To the reader: each result here is what a machine-learned model estimates the named functional would give, not a calculation or measurement. Some random noise has been added.

Within the ML-r2SCAN approximation, the interfacial segregation energy for a substitutional N atom at the buried interface of EuSi2-covered Ge(110) (remark: an idealized interface) takes the value -4.5 eV.
For a pair of adjacent defects in diamond comprising Cr substituting for C and a vacancy left by a missing C atom (remark: all defects neutral), ML-HSE06 gives the defect-pair binding energy as 5.9 eV.
Note on NiAl(110) on CuAl2-type Ni2B(112) with 7.1 S atoms per square nanometre between them (remark: not checked against measurements): relaxed film-substrate work of separation with ML-r2SCAN is 0.8 J/m².
The ML-r2SCAN+rVV10 functional places the relaxed adhesion energy (work per area to split the interface, minimized over which surface keeps the impurity) for NiAl(110) deposited over Zr at a dose of 8.1e14 cm^-2 on B-ended ZrB2(0001) (aluminium diboride structure) (remark: this method has passed no lab check, and failed one on pairs that react) at 3.8 J/m2.
Going by ML-HSE06, the total binding energy (fully separated minus clustered, neutral charge states throughout) for a cluster of two Se and one Be substituted next to a vacancy in Ge should be 4.9 eV.
As for the nearest-neighbour configuration of a single Li interstitial and one W atom in an interstitial position in WS2 (P63/mmc), the pair stabilization energy (energy saved by combining two neutral defects into a neutral complex) with ML-HSE06 comes out at 0.5 eV.
For a film of Ce(001) on Zr-ended ZrB2(0001) (aluminium diboride structure) with 12.5 atoms of O per square nanometre at the interface (remark: not checked against measurements), the film-substrate work of separation (including relaxation, with the impurity remaining on the surface where it is more stable) at the ML-r2SCAN level of theory is 2.62 J/m².
In ML-HSE06, the interstitial binding energy (relative to the existing neutral cluster and a distant neutral interstitial, positive if bound) associated with Ru at an interstitial site held at a monovacancy with three As substituted in its first shell in Ge (Fd-3m) is 2.62 eV.
When the Mg2SeV complex in silicon (remark: all defects neutral) is treated with ML-HSE06, the overall binding energy is about 6.66 eV.
The work of adhesion (energy per area to part the interface into relaxed surfaces, leaving the impurity where the energy is lower) for the Ni(111)/zircon-type ZrSiO4(101) interface with H at 0.09 monolayer coverage (remark: this method failed a lab check: a work of adhesion's change between two substrates), according to ML-r2SCAN+rVV10, is about 1.2 J/m².
